Machine-learning estimates, not calculations

V3Ge(100) (Pm-3n)/PtCoO2(0001) (R-3m)
functional: ML-estimated r2SCAN+rVV10
work of separation: 6.12 J m⁻²

Ag(110) (Fm-3m)/LaNi2(110) (Fd-3m)
functional: ML-estimated r2SCAN+rVV10
work of separation: 2.3 J m⁻²

NaHoS2(0001) (R-3m)/K2PdCl4(100) (P4/mmm)
functional: ML-estimated r2SCAN+rVV10
work of separation: 0.73 J m⁻²

CoPt(100) (P4/mmm)/Mo(110) (Im-3m)
functional: ML-estimated r2SCAN+rVV10
work of separation: 4.88 J m⁻²

Ca(111) (Fm-3m)/Cr3C(011) (Pnma)
functional: ML-estimated r2SCAN+rVV10
work of separation: 2.35 J m⁻²

Mo2N(101) (I41/amd)/Mo3Ge(100) (Pm-3n)
functional: ML-estimated r2SCAN+rVV10
work of separation: 5.26 J m⁻²

HfGe2(010) (Cmcm)/PtP2(100) (Pa-3)
functional: ML-estimated r2SCAN+rVV10
remark: this method failed a lab check: work of separation
work of separation: 2.77 J m⁻²

Ibam V6Si5(011) on P-3m1 Sb2Te(0001)
functional: ML-estimated r2SCAN+rVV10
work of separation: 1.64 J m⁻²

Os(0001)/TiB(101) interface
functional: ML-estimated r2SCAN+rVV10
remark: this method has passed no lab check, and failed one on pairs that react
work of separation: 4.55 J m⁻²

AuSn(10-11) (P63/mmc)/Sb2Te(0001) (P-3m1)
functional: ML-estimated r2SCAN+rVV10
work of separation: 0.73 J m⁻²

SrCl2(110) (Fm-3m)/SiGe(110) (F-43m)
functional: ML-estimated r2SCAN+rVV10
work of separation: 0.4 J m⁻²